Calculated results with some random noise added

According to approximate HSE06, a substitutional silicon impurity at the boron site neighboring a substitutional silicon impurity at the boron site (Si_B–Si_B) in hexagonal boron nitride (remark: Si_B–Si_B(-2) has rearranged away from the named sites) has a binding energy (positive if they attract) (Si_B(-1) + Si_B(-1) → Si_B–Si_B(-2)) of -0.03 eV. According to approximate HSE06, an oxygen vacancy neighboring a substitutional titanium impurity at the hafnium site (V_O–Ti_Hf) in hafnon (hafnium silicate) (remark: some electrons of Ti_Hf–v_O(-3) may be the host's own) has a binding energy (positive if they attract) (Ti_Hf(-1) + v_O(-2) → Ti_Hf–v_O(-3)) of 0.54 eV. At the approximate HSE06 level, a gallium vacancy neighboring a substitutional magnesium impurity at the gallium site (V_Ga–Mg_Ga) in zincblende gallium phosphide (space group F4̄3m) (remark: Mg_Ga–v_Ga(0) can rearrange into a lower defect; Mg_Ga–v_Ga can rearrange into a lower defect; v_Ga can rearrange into a lower defect) shows a binding energy (positive if they attract) (between neutral defects) of 1.09 eV. According to approximate HSE06, a hydrogen interstitial defect neighboring a substitutional boron impurity (Hᵢ–B_Si) in diamond cubic silicon has a binding energy (positive if they attract) (between neutral defects) of 2.01 eV. According to approximate HSE06, Al on Hf's site next to Sr on Hf's site in monoclinic HfO2 (space group P21/c) has a binding energy (positive if they attract) (Fermi level at the conduction band's bottom) of -0.08 eV. According to approximate HSE06, Sc on Hf's site next to Y on Hf's site in HfZrO4 (space group Pc) (an ordered alloy) has a binding energy (positive if they attract) (between neutral defects) of 0.41 eV. At the approximate HSE06 level, a substitutional germanium impurity neighboring a substitutional aluminum impurity (Ge_C–Al_C) in cubic diamond (carbon) shows a binding energy (positive if they attract) (Fermi level at mid-gap) of -2.28 eV. At the approximate HSE06 level, a substitutional fluorine impurity at the oxygen site neighboring a substitutional chlorine impurity at the oxygen site (F_O–Cl_O) in monoclinic zirconia (space group P2₁/c) (remark: the host may rearrange around Cl_O(+3)) shows a binding energy (positive if they attract) (Fermi level at the host's own trapped hole's level) of -0.73 eV.